Bi₂S₆SnZr (space group P3) by ML-r²SCAN+rVV10 -> effective mass of holes 0.94 mₑ
B₇H₂O₁₂Rb (space group C2/c) by ML-r²SCAN -> effective mass of holes 13.5 mₑ
C₆H₃Br₃O₂ (space group P2₁2₁2₁) by ML-r²SCAN -> effective mass of holes 6.4 mₑ
V3O2(BO3) (space group Ima2) by ML-r²SCAN+U -> effective mass of holes 6.6 mₑ
Au₂O₁₁Sn₄ (space group R3̄c) by ML-r²SCAN -> effective mass of holes 3.9 mₑ
F₇Rb₃Y (space group Cm) by ML-r²SCAN -> effective mass of holes 14.3 mₑ
Al₂Cl₈Pb (space group C2/c) by ML-r²SCAN+rVV10 -> effective mass of holes 6.2 mₑ
Ag₂Br₄NaRb (space group I222) by ML-r²SCAN+rVV10 -> effective mass of holes 0.66 mₑ
Cu₈F₃₂Mg₇Zn (space group Cmmm) by ML-r²SCAN+U -> effective mass of holes 16.9 mₑ
SrTeSe3 (space group P21/m) by ML-r²SCAN+rVV10 -> effective mass of holes 0.52 mₑ
Cs₂Pb₂STe₂ (space group Cmcm) by ML-r²SCAN+rVV10 -> effective mass of holes 0.44 mₑ
SeSiZn (space group Pmn2₁) by ML-r²SCAN -> effective mass of holes 0.42 mₑ
F₇Fe₂Li (space group P2₁/c) by ML-r²SCAN+U -> effective mass of holes 17.8 mₑ
Cs3ZnF5 (space group I4/mcm) by ML-r²SCAN -> effective mass of holes 3.5 mₑ
Cd₂CsF₅ (space group Immm) by ML-r²SCAN -> effective mass of holes 4.0 mₑ
BaBr₆NaNd (space group P3̄1c) by ML-r²SCAN+rVV10 -> effective mass of holes 4.3 mₑ